ML estimates for materials that may not exist

When AgPdF4 (C2/c) is calculated with ML-DFT-r2SCAN, the longitudinal sound speed is 3.41 km/s. We ran ML-DFT-r2SCAN on Ag2RhSc4Zn (#166) and found that its longitudinal sound speed is 4.86 km/s. We ran ML-DFT-r2SCAN on Ni2Sc2Zn3 (#12) and found that its longitudinal sound speed is 5.15 km/s. When Ge(AsO4)Cl (Pnma) is calculated with ML-DFT-r2SCAN, the longitudinal sound speed is 5.28 km/s. When CaFeNi3 (#11) is calculated with ML-DFT-r2SCAN, the longitudinal sound speed is 5.32 km/s. When Al6IrSr (#51) is calculated with ML-DFT-r2SCAN, the longitudinal sound speed is 5.56 km/s. We ran ML-r²SCAN+rVV10 on AsCo9Gd4Mo2S9 (#146) and found that its longitudinal sound speed is 5.06 km/s. We ran ML-DFT-r2SCAN on V2MoOs3Rh18 (P3m1) and found that its longitudinal sound speed is 6.30 km/s. When Pd2RuY3 (#123) is calculated with ML-DFT-r2SCAN, the longitudinal sound speed is 4.48 km/s. We ran ML-DFT-r2SCAN on RuSn2Zn5 (#139) and found that its longitudinal sound speed is 4.23 km/s. We ran ML-DFT-r2SCAN on Ce3Ir2Si4 (P-3) and found that its longitudinal sound speed is 4.53 km/s. We ran ML-r²SCAN+rVV10 on C18H16CdBr14O2 (#2) and found that its longitudinal sound speed is 2.48 km/s. When AgBa2BiO6 (#225) is calculated with ML-DFT-r2SCAN, the longitudinal sound speed is 4.93 km/s. When Ca2Pd2Rh (#71) is calculated with ML-DFT-r2SCAN, the longitudinal sound speed is 4.38 km/s. We ran ML-DFT-r2SCAN on TmCuSc2O8 (P2/c) and found that its longitudinal sound speed is 6.49 km/s. When Al5AuRh4 (#123) is calculated with ML-DFT-r2SCAN, the longitudinal sound speed is 5.87 km/s.